These notes report only estimates from a machine-learned model of what the named methods would give, not calculations or measurements. Some random noise has been added.

Result for the 1NN complex of O occupying one Ge site with an extra Zn atom between lattice sites in SiGe, ordered as zinc blende (the real alloy is random), ML-estimated HSE06 level, pair binding strength (energy by which the neutral pair lies below its separate neutral constituents): 2.9 eV.
ML-estimated r2SCAN puts the interfacial segregation energy for a substitutional P atom at an interface site in the amorphous Y0.6B0.4O1.5/Si(001) stack (remark: an idealized interface; a learned potential made the glass) at -0.84 eV.
The ML-estimated HSE06 defect-pair binding energy (all species neutral, positive for attraction) for the Pt-on-Ge substitution immediately neighbouring interstitial Sc in SiGe is 2.2 eV.
Applied to LiTaO3(10-10) (lithium niobate structure) covered first with 13.5 B atoms per square nanometre and then with Tl(0001) (remark: not checked against measurements), ML-estimated r2SCAN gives the relaxed separation work (lower of the values for leaving the impurity on the film or on the substrate) as 0.6 J/m².
Method: ML-estimated HSE06; property: neutral binding energy (referenced to the two isolated neutral defects, positive if pairing is favoured); structure: Hf substituting for Y and one H atom in place of a host O atom on neighbouring sites in Y2O3 (Ia-3); value: 1.96 eV.
The ML-estimated r2SCAN functional places the interfacial segregation energy (energy at the preferred interface site, taking the semiconductor interior as zero) for one Sb atom in place of a host Si atom located at the Si(001)/NbC (rock salt) boundary (remark: an idealized interface) at -0.7 eV.
For the first-neighbour pair formed by an interstitial F atom and the Se_Si substitutional defect in SiGe, ordered as zinc blende (the real alloy is random), ML-estimated HSE06 gives the pair binding energy (energy of the isolated neutral defects minus that of the neutral pair) as 1.70 eV.
This section concerns the 1NN complex of one Fe atom in an interstitial position with Ba occupying one Si site in SiGe, ordered as zinc blende (the real alloy is random), whose pair binding strength (energy by which the neutral pair lies below its separate neutral constituents) in ML-estimated HSE06 is about 2.3 eV.
Within the ML-estimated r2SCAN approximation, the best-site segregation energy (interface minus semiconductor interior) for VSi2 on Si(110) with Zn at an interstitial site at the interface (remark: an idealized interface) takes the value -2.3 eV.
In ML-estimated r2SCAN, the relaxed work of adhesion associated with WC-ended ζ-Fe2N-type W2C(110) covered first with 0.38 ML of Zr and then with Ca(001) (remark: not checked against measurements) is 2.2 J/m2.
This section concerns the 1NN complex of substitutional Be on the Ge site with one Au atom in an interstitial position in germanium, whose complex binding energy (sum of the two neutral formation energies minus that of the neutral pair) in ML-estimated HSE06 is 1.6 eV.
